Estimated by a model fitted to DFT

ML-estimated HSE06 run on monoclinic HfO2 (P21/c), nearest-neighbor pair of Sr substituting for Hf and a Cd_Hf substitution finished: charge-conserving binding energy for Cd_Hf(-2) + Sr_Hf(0) → Cd_Hf–Sr_Hf(-2) = 1.18 eV